Thanks — so YP0.6N0.4 has an ML-estimated energy gap of 1.38 eV, right?
Thanks — so Si0.9Sb0.1O2 has an ML-estimated energy gap of 5.33 eV, right?
Thanks — so Ga2CuS4 has an ML-estimated energy gap of 1.65 eV, right?
Thanks — so AgDy(SO4)2 has an ML-estimated energy gap of 4.76 eV, right?
Thanks — so Ni0.08O5V1.92 has an ML-estimated energy gap of 0.68 eV, right?
Thanks — so CdS0.21Te0.79 has an ML-estimated energy gap of 1.85 eV, right?
Thanks — so Na2Be3.32Zn0.68B4O11 has an ML-estimated energy gap of 5.30 eV, right?
Thanks — so Ba2Ti4Cl2O9 has an ML-estimated energy gap of 3.42 eV, right?